Neural-network predictions for real and hypothetical materials:

formula & symmetry & functional & minimum plasma frequency [eV] \\
\hline
CaHfAsRh2Au & I4mm, tetragonal & ML-DFT-r2SCAN & 2.93 \\
LaRu2Zn2Ga & P2, monoclinic & ML-DFT-r2SCAN & 2.19 \\
AcY4TaAl6 & Imm2, orthorhombic & ML-DFT-r2SCAN & 1.74 \\
Sc4Mo2Ge3C3 & C2/c, monoclinic & ML-DFT-r2SCAN & 1.53 \\
Ho5Nb4Pt & P4/mmm & ML-DFT-r2SCAN & 2.30 \\
Pd6AuIn3 & P21/m & ML-DFT-r2SCAN & 4.62 \\
SrRhGa4 & Pmma, orthorhombic & ML-DFT-r2SCAN & 3.42 \\
Sr3PdIn & Amm2 & ML-DFT-r2SCAN & 1.94 \\
Ni6CoCu & R-3m, rhombohedral & ML-DFT-r2SCAN & 6.00 \\
LaRu2IrB & P4/mmm & ML-DFT-r2SCAN & 4.29 \\
K4Cu3F10 & I4/mmm, tetragonal & ML-DFT-r2SCAN & 0.17 \\
Cu5Si9Pd10F3 & P1, triclinic & ML-DFT-r2SCAN & 1.97 \\